Surrogate-model predictions

rutile GeO2, iodine–vacancy complex (I_O–V_Ge) by surrogate HSE06 => binding energy Eb (isolated defects minus complex) for I_O¹⁺ + V_Ge¹⁻ → (I_O-V_Ge)⁰ 4.68 eV
diamond-cubic Ge, complex formed by carbon in an interstitial position and vanadium in an interstitial position by ML-predicted HSE06 => binding energy Eb (isolated defects minus complex) for C_i¹⁻ + vanadium_i⁰ → (C_i-vanadium_i)¹⁻ 1.83 eV